Formula & Symmetry & System & Theory & Remark & Result \\
\hline
amorphous (Al$_{2}$O$_{3}$)$_{0.454}$(Li$_{2}$O)$_{0.227}$(SiO$_{2}$)$_{0.319}$ & - & - & ML-r2SCAN & a learned potential made the glass & estimated band gap E$_{g}$ including band-tail states 4.12 eV \\
Sb2AsS2 & C2/m & C on S's site & ML-r2SCAN+rVV10 with HSE06 band edges & further charges may be stable & (0/-) defect level above the top of the valence band 0.08 eV \\
P6/mmm YbSi2(11-21) on Pnma LaBO3(011) & - & - & ML-r2SCAN+rVV10 with HSE06 band edges & this method failed a lab check & E$_{c}$ − E$_{F}$ at the interface 2.47 eV \\
phenakite-type Li$_{2}$MoO$_{4}$ & - & - & ML-r2SCAN & - & estimated band gap 4.86 eV \\
hexagonal Li1 S6 V3 & P-62m & - & ML-r2SCAN, from the Fermi surface & - & average Drude plasma frequency 1.31 eV \\
amorphous Ga$_{25}$Se$_{57}$S$_{18}$ (at.%) & - & - & ML-HSE06 & a learned potential made the glass & estimated E$_{g}$ excluding tail states 1.90 eV \\
orthorhombic La1 Nb3 O9 & Cmcm & (100) facet, from the bulk band edges & ML-r2SCAN & - & valence band maximum below the vacuum level 6.76 eV \\
ScTaO$_{4}$ (110) [P2/c]/Sr$_{3}$GeO (010) [Pnma] heterostructure & - & - & ML-r2SCAN+rVV10 with HSE06 band edges & - & VBM of the film relative to the substrate -5.02 eV \\
amorphous Y$_{0.41}$Ta$_{0.39}$Si$_{0.2}$O$_{1.058}$N$_{0.621}$ & - & - & ML-HSE06 & a learned potential made the glass & estimated band gap E$_{g}$ including band-tail states 3.66 eV \\
Sb$_{4}$Te$_{3}$Se$_{3}$ bilayer & - & - & ML-r2SCAN+rVV10 & this method failed a lab check & work of adhesion 0.310 J/m^2 \\
Ti2B & I4/m & (310) surface & ML-r2SCAN & - & vacuum work function 3.89 eV \\
MgO (100) [Fm-3m]/CuGaSe$_{2}$ (101) [I-42d] heterostructure & - & - & ML-r2SCAN+rVV10 with HSE06 band edges & - & VBM of the film relative to the substrate -1.60 eV \\